Approximate values from a learned model.

When Sn_{Sb} in ZnSb [Pbca] is calculated with ML-r2SCAN with HSE06 band edges (remark: further charges may be stable), the transition level ε(0/-1) measured from the VBM is 0.00 eV. When Zr on Y's site in YAgMgF6 [P42nm] is calculated with ML-DFT-HSE06 (remark: further charges may be stable), the transition level ε(0/-1) measured from the VBM is 4.68 eV. We ran ML-r2SCAN with HSE06 band edges on V_{Ge} in ZnGeO3 [P1] (remark: further charges may be stable) and found that its transition level ε(0/-1) measured from the VBM is 2.12 eV. We ran ML-r2SCAN with HSE06 band edges on V_{O} in Gd3GaO6 [R-3] (remark: further charges may be stable) and found that its transition level ε(0/-1) measured from the VBM is 5.17 eV. We ran ML-r2SCAN+rVV10 with HSE06 band edges on As_{S} in Ge4Se3S [P-1] (remark: further charges may be stable) and found that its transition level ε(0/-1) measured from the VBM is 0.13 eV. We ran ML-DFT-HSE06 on Rb_{O} in Rb3LaO3 [P1] (remark: further charges may be stable) and found that its transition level ε(0/-1) measured from the VBM is 3.11 eV. We ran ML-r2SCAN with HSE06 band edges on K_{Ba} in Ba2SrTeO6 [R-3] (remark: further charges may be stable) and found that its transition level ε(0/-1) measured from the VBM is 1.03 eV. When Al_{Zn} in Mg2ZnSeS2 [Cmc21] is calculated with ML-DFT-HSE06 (remark: further charges may be stable), the transition level ε(0/-1) measured from the VBM is 3.83 eV.